Estimates, from a fitted model

# ML-estimated direct gap [eV]; ML-estimated linear thermal expansion coefficient [10⁻⁶/K]; ML-estimated thermal conductivity κ [W m⁻¹ K⁻¹]
PtIn$_6$Te$_{10}$: 1.0 12 0.88
Fe$_3$Ag$_2$Sn$_2$Se$_8$: 0.9 11 1.08
YbSc$_2$S$_4$: 1.2 11 2.08
Zn0.9Mn0.1Te: 2.0 8 3.98
K$_2$AgBiBr$_{4.23}$I$_{1.77}$: 2.5 26 0.295
Cd$_3$AgSbO$_6$: 2.1 11 2.53
AgSb$_2$Br$_7$: 2.6 30 0.304
CrSiSe$_3$: 1.8 11 1.96
Ag3SbS4: 1.6 10 0.487
MgAlFeO$_4$: 3.0 7.4 8.2
Bi$_3$SeIBr$_6$: 2.1 27 0.377
ZnTe$_{0.2}$S$_{0.8}$: 2.9 7.5 5.2
Ba$_{0.45}$Sr$_{0.55}$TiO$_3$: 3.7 10 4.27
DySbCl$_6$: 4.4 26 0.59
Si0.084Ge0.891Sn0.0225Zn0.0025 (space group Fd-3m): 0.8 6.1 9.0
C$_3$H$_{18}$N$_3$Bi$_2$I$_{8.95}$Br$_{0.05}$: 2.3 28 0.92
LaCd3Sb3: 0.55 13 1.47
Y4C3 (space group I-43d): 0.9 9 4.01
Ge$_3$P$_4$ (space group R$\bar{3}$m): 1.2 10 7.8
Y$_4$CuGeO$_8$: 3.4 8 2.36
InS0.7Te0.3I: 2.4 19 0.74
RbNbCr$_2$O$_9$: 2.7 21 2.01
Eu$_3$Sn$_2$Au$_2$S$_8$: 2.0 12 0.93
RbSn$_2$F$_5$: 5.2 28 0.86
ScMoClO4: 4.1 12 3.16
BaHN: 2.6 14 2.29
Cd$_{0.97}$Mg$_{0.03}$TaSe$_3$ (space group R$\bar{3}$): 1.0 12 0.71
CsHgPSe4: 2.3 23 0.51
Cs$_2$AgBiBr$_{3.87}$I$_{2.13}$: 2.4 26 0.307
Co$_{0.8}$Y$_{1.2}$O$_3$ (space group R$\bar{3}$c): 2.1 10 3.82
TiBiIr: 1.8 8 8.0